Approximate values from a learned model for materials that may not exist (not simulated directly)

Calculations on a dilute Sc solute in Cu (copper) (Fm-3m, no. 225) with ML-r2SCAN yield a heat of solution from its element of 0.03 eV.
With ML-r2SCAN+rVV10, we obtain for amorphous Bi63Nb26La11 oxide (remark: a learned potential made the glass) a Young's modulus of 53 GPa.
Calculations on the (10-1) surface of MgTa2Nb4Pb2O18 (C2/c) (from the bulk band edges) with ML-HSE06 yield an ionization energy of 7.41 eV.
Calculations on BaSi<sub>2</sub>Ge<sub>3</sub> (Pccm, no. 49) with ML-r2SCAN+rVV10 yield an estimated band gap of 0.00 eV.
Calculations on Ba<sub>12</sub>H<sub>11</sub>IN<sub>4</sub>O<sub>2</sub>Pd (C2/m, no. 12) with ML-r2SCAN+rVV10 yield an energy of formation of -1.00 eV/atom.
With ML-r2SCAN+rVV10 with HSE06 band edges, we obtain for Ge on P's site in BaP3 (C2/m) (remark: further charges may be stable) a transition level above valence band (+1/0) of 0.13 eV.
With ML-r2SCAN, we obtain for NbS in contact with Si(100) an interface energy of 0.69 J/m².
With ML-HSE06, we obtain for a-Si<sub>0.71</sub>Sc<sub>0.29</sub>O<sub>1.719</sub>N<sub>0.09</sub> (remark: a learned potential made the glass) an estimated gap with tail states of 5.01 eV.
With ML-r2SCAN, we obtain for Rb<sub>6</sub>TbCr<sub>3</sub>H<sub>18</sub> (P-1, no. 2) a hole mass of 48 m_e.
Calculations on TlIn<sub>3</sub>S<sub>5</sub> (P2<sub>1</sub>/m, no. 11) with ML-r2SCAN+rVV10 yield a shear modulus of 20.1 GPa.
Calculations on Sr<sub>2</sub>Sc<sub>4</sub>In<sub>24</sub>Au<sub>3</sub> (P4/mmm, no. 123) with ML-r2SCAN yield a shear modulus of 21.6 GPa.
Calculations on SbZr4O9 (P1) with ML-r2SCAN (remark: without LO-TO splitting) yield a top optical phonon of 722 cm-1.
Calculations on ordered In<sub>0.75</sub>Ga<sub>1.25</sub>O<sub>3</sub> (Ia-3d, no. 230) with ML-r2SCAN (remark: without LO-TO splitting) yield a top optical phonon of 785 cm-1.
With ML-r2SCAN+rVV10 with HSE06 band edges, we obtain for KZnF<sub>3</sub>(100) on a SiGe(110) substrate a valence offset (film less substrate) of -3.63 eV.
Calculations on S3O9 (R3m) with ML-r2SCAN yield an estimated band gap of 6.03 eV.
Calculations on a (101)-oriented TaSn surface (Pnma, no. 62) with ML-r2SCAN yield a work function of 4.53 eV.
Calculations on Sr<sub>2</sub>Ta<sub>2</sub>O<sub>7</sub>(010) on an YPtSb(110) substrate with ML-r2SCAN+rVV10 with HSE06 band edges yield a valence offset (film less substrate) of -4.39 eV.
With ML-r2SCAN+rVV10, we obtain for Sr<sub>5</sub>SnTe<sub>6</sub> (C2/m, no. 12) a bulk modulus of 37.9 GPa.
With ML-r2SCAN, we obtain for amorphous 60.7TiO<sub>2</sub>-34.6SiO<sub>2</sub>-4.7Y<sub>2</sub>O<sub>3</sub> (mol%) (remark: a learned potential made the glass) an estimated gap with tail states of 3.03 eV.
Calculations on a (221)-oriented Y<sub>3</sub>Zn<sub>3</sub>Co<sub>2</sub>Ni<sub>11</sub>Ge surface (C2/m, no. 12) with ML-r2SCAN yield a work function of 4.04 eV.
With ML-r2SCAN, we obtain for a (110)-oriented Ta<sub>4</sub>RhSi surface (P4/mcc, no. 124) a work function of 4.02 eV.
With ML-r2SCAN, we obtain for Sc2TiAl3B12 (P3m1) a shear modulus of 159 GPa.
With ML-r2SCAN+rVV10, we obtain for MgGePAs (Cc, no. 9) a mean lattice thermal conductivity with one isotope of each element at 300 K by the Boltzmann equation in r2SCAN of 15.6 W/(m K).
With an ML model of a dielectric-dependent hybrid + spin-orbit coupling, we obtain for Y<sub>0.5</sub>Bi<sub>0.5</sub>Ga<sub>0.25</sub>Lu<sub>0.75</sub>O<sub>3</sub>/KTa<sub>0.25</sub>Nb<sub>0.75</sub>O<sub>3</sub> on SrTiO<sub>3</sub>(001) (remark: this method failed a lab check) an electron barrier from the first layer into the second of -2.16 eV.